Approximate values from a learned model for known or invented materials (not first-principles results).

monoclinic zinc diarsenide, Ge dopant on an As site (GeAs), in the growth that favours it most / ML-r2SCAN with HSE06 band edges (remark: further charges may be stable) / formation energy with the Fermi level at midgap: 0.63 eV
triclinic Hf5W3O19 (P-1), Ga dopant on an O site (GaO), in the growth that favours it most / ML-r2SCAN with HSE06 band edges (remark: further charges may be stable) / formation energy with the Fermi level at midgap: 1.23 eV
tetragonal IrS4I (P-421m), interstitial H (H_i), in the growth that favours it most / ML-r2SCAN+rVV10 with HSE06 band edges (remark: further charges may be stable) / formation energy with the Fermi level at midgap: 1.32 eV
orthorhombic iron(III) tantalate (Pnc2), Fe vacancy (VFe), in the growth that favours it most / ML-r2SCAN with HSE06 band edges (remark: further charges may be stable) / formation energy with the Fermi level at midgap: 2.62 eV